SrBaSn [Pnma], Sb on Sn's site | ML-hybrid DFT (HSE06) (remark: further charges may be stable) | E(1+/0) - E_VBM 0.46 eV